RbNd2NbTe6 (C2/m), (001) surface by ML-DFT-r2SCAN => surface energy 0.14 J/m2
Rh3 Tc1 (No. 194) by ML-DFT-r2SCAN => estimated band gap 0.00 eV
Pb4 Pt1 S5 (No. 87) by ML-r2SCAN+rVV10 => bulk modulus 62 GPa
melt-quenched amorphous Y0.49Si0.43P0.08O1.795 by ML-r2SCAN with HSE06's shift (remark: a learned potential made the glass; this method failed a lab check) => estimated Tauc gap 6.36 eV
B2 P1 S1(0001) surface (No. 164) by ML-r2SCAN+rVV10 => surface energy 0.17 J/m2
O4 Sn1 Sr3 (No. 160), O_i center by ML-r2SCAN with HSE06 band edges (remark: further charges may be stable) => transition level above valence band (+1/0) 0.26 eV
β-wolfram, Nb in dilute solid solution by ML-DFT-r2SCAN => heat of solution from its element 0.05 eV
TaPdPtCu (I-4m2) by ML-DFT-r2SCAN => plasma frequency 2.72 eV
melt-quenched amorphous Hf0.7Sc0.3O1.85 by ML-DFT-r2SCAN (remark: a learned potential made the glass) => static dielectric constant 19.7
As1 K1 Pb1 (No. 62) by ML-DFT-r2SCAN (remark: without LO-TO splitting) => top optical phonon 186 cm-1
melt-quenched amorphous Co0.38Te0.62 by ML-r2SCAN+rVV10 (remark: a learned potential made the glass) => Young's modulus 35.0 GPa
B1 Br1 S1(210) surface (No. 62) by ML-r2SCAN+rVV10 => surface energy 0.14 J/m2
ordered In0.5Ga0.5N (No. 122), Mg_Ga center by ML-DFT-HSE06 (remark: further charges may be stable) => transition level above valence band (0/-1) 0.06 eV
Be16Mo6Pd8Rh3 (Ccce), Mo and Be on each other's sites, charge: 0 by ML-DFT-r2SCAN => energy to exchange two nearby atoms 1.23 eV
Ga1 Mg1 N3 Ti1 (No. 9) by ML-DFT-r2SCAN => static permittivity 11.5
Ga4 Hf12 La6 N9(10-1) surface (No. 12) by ML-DFT-r2SCAN => work function 2.99 eV
Pd3 Sb4 Ti3 (No. 220) by ML-DFT-r2SCAN => static permittivity 64.5
Mo on GaN(10-10) by ML-r2SCAN with HSE06 band edges (remark: this method failed a lab check) => electron barrier 0.88 eV
Sr2Y3GaAu3 (P4/mbm) by ML-DFT-r2SCAN => plasma frequency 2.67 eV
Au2 Ba4 Ca6 Ga2 Sr1 (No. 10) by ML-DFT-r2SCAN => shear modulus 9.1 GPa
N8 Zr7 (No. 2), V_N× center, N-rich by ML-DFT-r2SCAN => defect formation energy 3.71 eV
Mg2 O12 Si5 (No. 51), Si vacancy (V_Si) diffusion, ion charge: 3, path: the easiest by ML-HSE06 on a learned potential's paths => migration barrier 1.93 eV
VSe2 contact to single-layer MoSe2 by ML-r2SCAN+rVV10 => unrelaxed work of separation 0.32 J/m²
Sr0.5Pb0.5Hf0.25Sn0.75O3–PbSnO3 heterointerface on BaHf0.75Sn0.25O3(001) by an ML model of a dielectric-dependent hybrid+SOC (remark: this method failed a lab check) => electron barrier from the first layer into the second -1.19 eV